{"formula": "NaNpCoS₄O", "sg": "P1̄, triclinic", "xc": "ML-r2SCAN shifted to the HSE06 gap", "refractive index in the long-wavelength limit": 2.93}
{"formula": "Bi2SiTe5", "sg": "P-1", "xc": "ML-r2SCAN+rVV10 shifted to the HSE06 gap", "refractive index in the long-wavelength limit": 3.91}